Predictions of a model fitted to DFT.

Mg₂(O₂)Cl₂ (P3̄m1, #164), neutral Cl monovacancy (VCl), under chlorine-rich conditions by ML-DFT (r2SCAN) -> defect formation energy 3.2 eV
MgBe₈C₃N₂ (P3̄m1, #164), neutral N monovacancy (VN), under nitrogen-rich conditions by ML-DFT (r2SCAN) -> defect formation energy 5.7 eV
Cd2GeS4 (I-4), neutral S vacancy, S-rich by ML-DFT (r2SCAN) -> defect formation energy 2.1 eV
TbTiTaN4 (P-6m2), neutral N vacancy, N-rich by ML-DFT (r2SCAN) -> defect formation energy 0.8 eV
YAgSe2 (P3m1), neutral Se vacancy, Se-rich by ML-r2SCAN+rVV10 -> defect formation energy 2.5 eV
SrMgZnN₂ (P3m1, #156), neutral Sr monovacancy (VSr), under strontium-rich conditions by ML-DFT (r2SCAN) -> defect formation energy 4.6 eV
Y₃Ni₄P₄ (P3̄1c, #163), neutral P monovacancy (VP), under phosphorus-rich conditions by ML-DFT (r2SCAN) -> defect formation energy 3.6 eV
PdMn4 (I4/m), neutral Mn vacancy, Mn-rich by ML-DFT (r2SCAN) -> defect formation energy 1.4 eV
Y₃AsN₄ (R3m, #160), neutral N monovacancy (VN), under nitrogen-rich conditions by ML-DFT (r2SCAN) -> defect formation energy 0.9 eV
Ac2Ge2O7 (P-1), neutral Ac vacancy, Ac-rich by ML-DFT (r2SCAN) -> defect formation energy 14.1 eV
Ni₃LaAl₄ (Im3̄m, #229), neutral La monovacancy (VLa), under lanthanum-rich conditions by ML-DFT (r2SCAN) -> defect formation energy 2.6 eV
NH₄BTaO₄F (P2₁3, #198), neutral O monovacancy (VO), under oxygen-rich conditions by ML-DFT (r2SCAN) -> defect formation energy 4.9 eV
AgAu₄ (C2/m, #12), neutral Ag monovacancy (VAg), under silver-rich conditions by ML-DFT (r2SCAN) -> defect formation energy 0.7 eV
Sc₃Hf₂C₄ (C2/m, #12), neutral C monovacancy (VC), under carbon-rich conditions by ML-DFT (r2SCAN) -> defect formation energy 1.3 eV
NpB₆O₁₂ (R3̄, #148), neutral O monovacancy (VO), under oxygen-rich conditions by ML-r2SCAN+U -> defect formation energy 3.7 eV
C₁₅H₁₂N₄OS (P1̄, #2), neutral O monovacancy (VO), under oxygen-rich conditions by ML-DFT (r2SCAN) -> defect formation energy 2.8 eV